However they are worded, all statements below give machine-learned estimates of the named method's results, not calculations or measurements. Some random noise has been added.

Applied to As at a site normally held by Si sitting between the WGe2 (MoSi2 type) film and the Si(001) surface (remark: an idealized interface), ML-estimated r2SCAN gives the segregation energy (best interface site versus semiconductor bulk, negative values favour pile-up) as -0.5 eV.
With exchange and correlation described by ML-estimated r2SCAN, the best-site segregation energy (interface minus semiconductor interior) for one Ga atom in place of a host Ge atom at the interface of Na (bcc) on Ge(111) (remark: an idealized interface) is -0.3 eV.
This section concerns Te substituting for O in the first coordination shell of Ni substituting for Be in wurtzite BeO, whose pair binding energy (energy of the isolated neutral defects minus that of the neutral pair) in ML-estimated HSE06 is 2.29 eV.
The ML-estimated HSE06 result for the neutral-state binding energy of the first-neighbour pair formed by an interstitial Mn atom and an extra Hf atom between lattice sites in zinc-blende GaAs is 1.51 eV.
According to ML-estimated r2SCAN+rVV10, the separation energy per unit area (after relaxation, impurity kept on the side that minimizes the energy) for Pb(111) in contact with scheelite-type HfGeO4(112) across an interface containing Cl at 1.88 monolayer coverage (remark: this method failed a lab check: a work of adhesion's change between two substrates) equals 1.0 J/m2.
Within the ML-estimated r2SCAN approximation, the relaxed work of adhesion for the In(101)/fluorite-type BaF2(111) interface with Al at a coverage of 0.57 ML (remark: not checked against measurements) takes the value 0.3 J/m2.
For a system consisting of a single Br atom replacing Ge in the first coordination shell of one S atom in an interstitial position in germanium, the ML-estimated HSE06 neutral-state binding energy is 2.49 eV.
For the minimum segregation energy (interface minus semiconductor interior, at the most favourable site) for one W atom in an interstitial position located at the Si(001)/NbIr boundary (remark: an idealized interface), the ML-estimated r2SCAN value is about -2.2 eV.
Estimated relaxed interfacial work of separation for an overlayer of Au(111) on NbC(110) (rock salt structure) with 5.0e14 atoms/cm² of S at the buried interface (remark: not checked against measurements) (ML-estimated r2SCAN): 0.27 J/m².
When substitutional Sb on the Si site at the buried interface of amorphous Zr0.6Tm0.4O1.54N0.17-covered Si(001) (remark: an idealized interface; a learned potential made the glass) is treated with ML-estimated r2SCAN, the interfacial segregation energy (energy at the preferred interface site, taking the semiconductor interior as zero) is -0.3 eV.
The pairwise binding energy for Br substituting for S with the Ru_Zn substitutional defect as its nearest neighbour in ZnS (remark: all defects neutral), according to ML-estimated HSE06, is 1.13 eV.
In the case of a defect pair in zinc-blende ZnS with the Ru interstitial next to one F atom in an interstitial position, the complex binding energy (sum of the two neutral formation energies minus that of the neutral pair) from ML-estimated HSE06 is 3.1 eV.
ML-estimated HSE06 | the Au_i defect and a single Mo atom replacing Hf side by side in HfO2 (P21/c) | association energy (energy released on pairing, with all species neutral) | 0.8 eV
In ML-estimated r2SCAN, the work of separation (relaxed, with the impurity staying on whichever surface gives the lower energy) associated with an overlayer of Rh(001) on Ga2O3(100) (β-gallia structure) with a sheet density of 7.1e14 S atoms per cm² at the buried interface (remark: not checked against measurements) is 0.01 J/m².
In the case of a single Bi atom replacing O directly beside N substituting for O in rock-salt MgO, the neutral complex binding energy from ML-estimated HSE06 is about 0.4 eV.
Here the relaxed separation work for Ta(110) deposited over 3.4 atoms/nm² of F on MgO(110) (rock salt structure) (remark: not checked against measurements) is given by ML-estimated r2SCAN as 1.5 J/m².
This section concerns one Cl atom in place of a host O atom adjacent to interstitial Pt in orthorhombic Si2N2O, whose neutral binding energy (referenced to the two isolated neutral defects, positive if pairing is favoured) in ML-estimated HSE06 is about 1.18 eV.
Applied to the first-neighbour pair formed by a single Re atom replacing In and the In monovacancy in bixbyite In2O3, ML-estimated HSE06 gives the neutral-state binding energy as 3.3 eV.
